- cubic Os2TaTi (Fm-3m, No. 225), titanium diffusion via vacancies, path: the easiest: ML-r2SCAN on a learned potential's paths migration barrier 2.39 eV
- melt-quenched amorphous AsSO (atomic ratio As:S:O = 29:30:41): ML-HSE06 hybrid DFT (remark: a learned potential made the glass) predicted gap without tail states 3.32 eV